Values estimated by a neural network for materials that may not exist (not calculations).

Crystal & Symmetry & Functional & Remark & Result \\
\hline
AgMo(SO$_4$)$_2$ & C2/m & ML-r2SCAN+U & - & formation energy per atom -1.50 eV atom⁻¹ \\
a-BC:H (17 at.% B, 78 at.% C and 5 at.% H, density 3.063 g/cm³) & - & ML-r²SCAN & a learned potential made the glass & static dielectric constant 12.3 \\
BaBiCoO4 & P-1 & ML-HSE06 & - & predicted VBM–CBM gap 3.31 eV \\
monolayer Bi2Te3 on Ca2N & - & ML-r2SCAN+rVV10 with HSE06 band edges & this method failed a lab check & φ$_{Bn}$ -0.77 eV \\